Estimated by a model fitted to DFT

P6/mmm LaGa2(0001) on P63/m Si3N4(0001) | ML-predicted r2SCAN+rVV10 (remark: this method failed a lab check: work of separation) | work of separation 3.33 J/m²
film of TaIr₃(100) [Pm3̄m] on LaPb₃(100) [Pm3̄m] | ML-predicted r2SCAN+rVV10 | work of separation 3.27 J/m²
film of MgB₂(101̄0) [P6/mmm] on BN(100) [F4̄3m] | ML-predicted r2SCAN+rVV10 (remark: this method failed a lab check: work of separation) | work of separation 4.17 J/m²
film of Ag(111) [Fm3̄m] on NiSi₃P₄(102) [I4̄2m] | ML-predicted r2SCAN+rVV10 (remark: this method failed a lab check: work of separation) | work of separation 1.46 J/m²
film of BaSiF₆(101̄0) [R3̄m] on ZnP₂(001) [P4₃2₁2] | ML-predicted r2SCAN+rVV10 | work of separation 0.43 J/m²
film of FePt(101) [P4/mmm] on NaCl(100) [Fm3̄m] | ML-predicted r2SCAN+rVV10 (remark: this method failed a lab check: work of separation) | work of separation 0.4 J/m²
film of NbIr₃(110) [Pm3̄m] on MgBr₂(0001) [P3̄m1] | ML-predicted r2SCAN+rVV10 (remark: this method failed a lab check: work of separation) | work of separation 0.55 J/m²
P21/m ZrS3(001) on F-43m LiZnP(110) | ML-predicted r2SCAN+rVV10 | work of separation 0.36 J/m²
film of CuAl(001) [C2/m] on Ge(100) [Fd3̄m] | ML-predicted r2SCAN+rVV10 (remark: this method failed a lab check: work of separation) | work of separation 2.49 J/m²
Im-3m Ta(100) on I4/mmm Bi2O2Se(103) | ML-predicted r2SCAN+rVV10 (remark: this method failed a lab check: work of separation) | work of separation 3.24 J/m²
film of K₃AuO(110) [Pm3̄m] on Xe(110) [Fm3̄m] | ML-predicted r2SCAN+rVV10 | work of separation 0.15 J/m²
film of VIr₃(100) [Pm3̄m] on Bi₂Al₄O₉(010) [Pbam] | ML-predicted r2SCAN+rVV10 (remark: this method failed a lab check: work of separation) | work of separation 1.13 J/m²
I4/mcm Co2B(110) on P63/mmc MoTe2(0001) | ML-predicted r2SCAN+rVV10 (remark: this method failed a lab check: work of separation) | work of separation 1.65 J/m²
Pm-3m CoGa(110) on Im-3m Ta(110) | ML-predicted r2SCAN+rVV10 | work of separation 4.68 J/m²
R-3m YOF(0001) on Pnnm RuSb2(010) | ML-predicted r2SCAN+rVV10 | work of separation 0.28 J/m²
film of Ta(100) [Im3̄m] on SrZrO₃(001) [Pnma] | ML-predicted r2SCAN+rVV10 (remark: this method failed a lab check: work of separation) | work of separation 2.42 J/m²
film of TlCl(110) [Pm3̄m] on HfO₂(010) [Pbca] | ML-predicted r2SCAN+rVV10 | work of separation 1.04 J/m²
Cmcm FeAl6(100) on Pnma GdAlO3(100) | ML-predicted r2SCAN+rVV10 (remark: this method failed a lab check: work of separation) | work of separation 1.41 J/m²
film of TiRe(100) [Pm3̄m] on Pd₃Sn(111) [Pm3̄m] | ML-predicted r2SCAN+rVV10 | work of separation 3.85 J/m²
Pb(111) on top of NiSi(011) | ML-predicted r2SCAN+rVV10 (remark: this method has passed no lab check, and failed one on pairs that react) | work of separation 1.47 J/m²
Fm-3m Au(110) on I4/mmm VNi3(101) | ML-predicted r2SCAN+rVV10 | work of separation 4.22 J/m²
I4/mmm HfH2(112) on Pm-3m NiAl(110) | ML-predicted r2SCAN+rVV10 | work of separation 2.67 J/m²
film of LiGa(100) [Fd3̄m] on HfIr₃(100) [Pm3̄m] | ML-predicted r2SCAN+rVV10 | work of separation 4.08 J/m²
film of LaSn₃(100) [Pm3̄m] on ScAuSn(100) [F4̄3m] | ML-predicted r2SCAN+rVV10 (remark: this method failed a lab check: work of separation) | work of separation 2.06 J/m²
Pt(111) on top of Y₂SiO₅(001) | ML-predicted r2SCAN+rVV10 (remark: this method failed a lab check: a work of adhesion's change between two substrates) | work of separation 1.19 J/m²
film of HfO₂(110) [Fm3̄m] on MgSe₂(110) [Pa3̄] | ML-predicted r2SCAN+rVV10 | work of separation 1.34 J/m²
film of Mn₂Au(001) [I4/mmm] on Co₂FeSi(110) [Fm3̄m] | ML-predicted r2SCAN+rVV10 | work of separation 3.68 J/m²
film of NbBO₄(100) [I4₁/amd] on ZrO₂(111) [Fm3̄m] | ML-predicted r2SCAN+rVV10 | work of separation 1.22 J/m²
film of HoTe(100) [Fm3̄m] on KCl(110) [Fm3̄m] | ML-predicted r2SCAN+rVV10 (remark: this method failed a lab check: work of separation) | work of separation 0.35 J/m²
film of Pt(100) [Fm3̄m] on Cu₂ZnSnS₄(100) [I4̄] | ML-predicted r2SCAN+rVV10 (remark: this method failed a lab check: work of separation) | work of separation 2.55 J/m²
film of NiMnSb(111) [F4̄3m] on AuSn(0001) [P6₃/mmc] | ML-predicted r2SCAN+rVV10 | work of separation 2.98 J/m²
film of NiAs(101̄0) [P6₃/mmc] on KBrO₃(112̄0) [R3m] | ML-predicted r2SCAN+rVV10 (remark: this method failed a lab check: work of separation) | work of separation 0.6 J/m²